Within ML-r2SCAN+rVV10 shifted to the HSE06 gap, InSbO3 in R3m is found to have a birefringence at a wavelength of 589 nm of 0.046.
Within ML-r2SCAN shifted to the HSE06 gap with spin–orbit coupling, KTiCrO4 in P2_1/c is found to have a birefringence at a wavelength of 589 nm of 0.169.
NaSiBiS3 in P2_1/m was studied in ML-r2SCAN shifted to the HSE06 gap with spin–orbit coupling, where its birefringence at a wavelength of 589 nm equals 0.85.
Within ML-r2SCAN shifted to the HSE06 gap, Sc2SrSe4 in Cmcm is found to have a birefringence at a wavelength of 589 nm of 0.141.
K4Fe4(CrO4)5 in Cc was studied in ML-r2SCAN+U shifted to the HSE06 gap, where its birefringence at a wavelength of 589 nm equals 0.27.
Within ML-r2SCAN+rVV10 shifted to the HSE06 gap, LiTl2AgTe2 in Ibam is found to have a birefringence at a wavelength of 589 nm of 0.50.
Within ML-r2SCAN+U shifted to the HSE06 gap, ZnMnCr2O6 in R3 is found to have a birefringence at a wavelength of 589 nm of 0.0251.
Na3Ga3FeSe2S5 in Pm was studied in ML-r2SCAN shifted to the HSE06 gap, where its birefringence at a wavelength of 589 nm equals 0.118.
Within ML-r2SCAN shifted to the HSE06 gap, DyGa(PO4)2 in P-3 is found to have a birefringence at a wavelength of 589 nm of 0.0252.
RbGdHgTeSe5 in Cmcm was studied in ML-r2SCAN+rVV10 shifted to the HSE06 gap, where its birefringence at a wavelength of 589 nm equals 0.97.
Within ML-r2SCAN+rVV10 shifted to the HSE06 gap, C4H10BrNO in C2/m is found to have a birefringence at a wavelength of 589 nm of 0.065.
Within ML-r2SCAN shifted to the HSE06 gap, La3CuO5 in P1 is found to have a birefringence at a wavelength of 589 nm of 0.066.